ML estimates for materials that may not exist (not calculations)

| Compound | Space group | Case | Method | Remark | Result |
|---|---|---|---|---|---|
| Ir₃Co₂In₃ | P-62m, no. 189 | - | ML-r²SCAN | - | modulus of rigidity 65 GPa |
| β-AlₓIn₁₋ₓGaO₃ (x = 0.75)/β-(AlₓGa₁₋ₓ)₂O₃ (x = 0.75) interface, strained to β-In₀.₂₅Ga₁.₇₅O₃ (−201) | - | - | an ML model of a dielectric-dependent hybrid + SOC | this method failed a lab check | Ec(second layer) - Ec(first layer) 0.60 eV |
| a-Fe₅₃Nb₂₁Si₁₄Ta₁₂ | - | - | ML-r²SCAN | a learned potential made the glass | volumetric mass density 8.97 g/cm³ |
| Sm(HCO₂)₃ | R3m, no. 160 | - | ML-r²SCAN | - | optical dielectric constant 2.91 |
| AlV₄S₈ | R3m, no. 160 | V–Al antisite pair, charge: 0 | ML-r²SCAN | - | formation energy of a close antisite pair 0.98 eV |
| BaZr(BO₃)₂ | R-3, no. 148 | - | ML-HSE | - | predicted band-gap energy 6.11 eV |
| ZnTe(110) contacted by SrGe | - | - | ML-r²SCAN | - | specific interfacial energy -0.89 J/m2 |
| CuGa2VN4 | Pc | interstitial N | ML-r²SCAN with HSE06 band edges | further charges may be stable | transition level ε(+1/0) measured from the VBM 0.82 eV |
| Ce(111) on a HfSiO₄(101) substrate | - | - | ML-r²SCAN+rVV10 with HSE06 band edges | - | n-type barrier height 2.43 eV |
| orthorhombic Y₄C₅(010) on hexagonal WSe₂(0001) | - | - | ML-r²SCAN+rVV10 | this method failed a lab check | work of separation per unit area 0.88 J/m2 |
| Cu8Ga7AlO16 | C2/m | - | ML-HSE | - | predicted band-gap energy 2.56 eV |
| β-(AlₓGa₁₋ₓ)₂O₃ (x = 0.375)/β-(AlₓGa₁₋ₓ)₂O₃ (x = 0.625) interface, strained to β-Ga₂O₃ (−201) | - | - | an ML model of a dielectric-dependent hybrid + SOC | this method failed a lab check | Ec(second layer) - Ec(first layer) 0.45 eV |
| NaCuPt₂O₆ | Cmmm, no. 65 | - | ML-r²SCAN+U | - | E_form -0.92 eV per atom |
| BaLaGaTiO₆ | F-43m, no. 216 | - | ML-r²SCAN+U | - | compression modulus 187 GPa |
| Ge₈Mo₆CN₁₅ | P-43m, no. 215 | - | ML-r²SCAN | - | αV/3 at 300 K 4.4 ppm/K |
| Al4GaFeB2O12 | Pnma | - | ML-r²SCAN | - | mh 7.5 m_0 |
| BiInS₃ | P2₁/m, no. 11 | antisite S on the In sublattice (S_In) | ML-DD-RSH-CAM | further charges may be stable | transition level ε(+1/0) measured from the VBM 0.98 eV |
| AlP(110) contacted by Co₂P | - | - | ML-r²SCAN | - | specific interfacial energy 1.29 J/m2 |
| Zr₂Bi | I4/mmm, no. 139 | - | ML-r²SCAN | - | αV/3 at 300 K 9.3 ppm/K |
| Mg₂ZnO₃ | Cmc2₁, no. 36 | Li incorporated on the Mg sublattice (Li_Mg) | ML-r²SCAN with HSE06 band edges | further charges may be stable | transition level ε(0/-1) measured from the VBM 1.50 eV |
| Ca₁₀V₆O₂₅ | P-3, no. 147 | - | ML-r²SCAN | - | predicted band-gap energy 2.91 eV |
| CsRu₂O₆ | P-31m, no. 162 | (10-11) surface plane | ML-r²SCAN | - | vacuum work function 5.33 eV |
| TlCuF₄ | P2₁/c, no. 14 | - | ML-HSE | - | predicted band-gap energy 1.79 eV |
| Nd₃AlO₆ | Cmc2₁, no. 36 | - | ML-HSEsol | - | total (electronic + ionic) dielectric constant 14.0 |